Estimated by a model fitted to DFT

ML-predicted r2SCAN+rVV10 run on fcc Au(110)/orthorhombic Ag₂BaSnS₄(001) (remark: this method failed a lab check: work of separation) finished: work of separation = 0.9 J/m²
ML-predicted r2SCAN+rVV10 run on tetragonal ZnGeP₂(100)/tetragonal SrWO₄(001) finished: work of separation = 0.47 J/m²
ML-predicted r2SCAN+rVV10 run on Pm-3m LaZn(110) on Fm-3m CdF2(110) (remark: this method failed a lab check: work of separation) finished: work of separation = 2.34 J/m²
ML-predicted r2SCAN+rVV10 run on bcc W(110)/rhombohedral SmSI(0001) (remark: this method failed a lab check: work of separation) finished: work of separation = 0.51 J/m²
ML-predicted r2SCAN+rVV10 run on hexagonal Zr₅Al₃C(101̄0)/tetragonal W₂B(211) finished: work of separation = 4.16 J/m²
ML-predicted r2SCAN+rVV10 run on cubic LaTe(100)/rock-salt TmN(100) (remark: this method failed a lab check: work of separation) finished: work of separation = 1.24 J/m²
ML-predicted r2SCAN+rVV10 run on Ta(110)/B-type pentoxide-structured Ta₂O₅(111) interface (remark: this method failed a lab check: a work of adhesion's change between two substrates) finished: work of separation = 2.27 J/m²
ML-predicted r2SCAN+rVV10 run on B2 HoMg(110)/hexagonal NbSe₂(0001) finished: work of separation = 2.23 J/m²
ML-predicted r2SCAN+rVV10 run on CsCl-type PrHg(110)/rhombohedral Bi₂Te₃(0001) (remark: this method failed a lab check: work of separation) finished: work of separation = 1.23 J/m²
ML-predicted r2SCAN+rVV10 run on Pm-3m LuMg(111) on P42/mnm IrO2(110) finished: work of separation = 5.47 J/m²
ML-predicted r2SCAN+rVV10 run on cubic TiN(100)/tetragonal Zr₂Si(001) finished: work of separation = 3.09 J/m²
ML-predicted r2SCAN+rVV10 run on half-Heusler YNiSb(100)/tetragonal MgF₂(110) finished: work of separation = 0.76 J/m²
ML-predicted r2SCAN+rVV10 run on β-Mo₂N(101)/hexagonal TaB₂(101̄2) finished: work of separation = 4.71 J/m²
ML-predicted r2SCAN+rVV10 run on P63/mmc AuSn(10-10) on R-3c TeO3(11-20) (remark: this method failed a lab check: work of separation) finished: work of separation = 2.5 J/m²
ML-predicted r2SCAN+rVV10 run on cubic SrTl(100)/orthorhombic SrHfO₃(010) (remark: this method failed a lab check: work of separation) finished: work of separation = 1.84 J/m²
ML-predicted r2SCAN+rVV10 run on cubic Ar(111)/cubic K₂O(111) finished: work of separation = 0.11 J/m²
ML-predicted r2SCAN+rVV10 run on P63/mmc Ti2GaN(10-11) on P-6m2 LiPd(10-10) finished: work of separation = 2.83 J/m²
ML-predicted r2SCAN+rVV10 run on Fm-3m NdSe(100) on P6/mmm YGa2(10-11) finished: work of separation = 1.32 J/m²
ML-predicted r2SCAN+rVV10 run on Pm-3m ScAl3(111) on P-6m2 TaN(11-20) finished: work of separation = 3.43 J/m²
ML-predicted r2SCAN+rVV10 run on P4/mmm NbIr(101) on R-3m Bi(01-12) finished: work of separation = 2.27 J/m²
ML-predicted r2SCAN+rVV10 run on Im-3m Fe(111) on Fm-3m Li2S(111) (remark: this method failed a lab check: work of separation) finished: work of separation = 1.57 J/m²
ML-predicted r2SCAN+rVV10 run on cubic TiIr₃(100)/Pu2C3-type Y₂C₃(100) finished: work of separation = 3.33 J/m²
ML-predicted r2SCAN+rVV10 run on tetragonal Ti₅Si₄(101)/orthorhombic Ag₂BaSnS₄(001) (remark: this method failed a lab check: work of separation) finished: work of separation = 2.3 J/m²
ML-predicted r2SCAN+rVV10 run on orthorhombic TiSi(110)/monoclinic MoO₂(101̄) finished: work of separation = 2.29 J/m²